Per our discussion, Mg₂O₇Ta₂ has an ML-estimated volume per atom of 11.7 Å³.
Thanks — so Ge0.83Zr0.17O2 has an ML-estimated forbidden gap of 4.45 eV, right?
AgBa₃PS₆ has an ML-estimated band gap of approximately 2.3 eV.
Hi all, just a reminder that the ML-estimated thermal conductivity of BiCaFPbS₃ is 0.63 W/(m K).
What's the ML-estimated shear modulus μ of As₂CdCo₂Ti? It's 54 GPa.
IIRC the ML-estimated highest phonon frequency of AsNiSi is around 396 cm⁻¹.
ML-estimated band gap [InS0.3Se0.7] = 1.7 eV
Properties of Hf0.01Zr0.99TiF6.5
ML-estimated linear thermal expansion coefficient: -0.5 10⁻⁶/K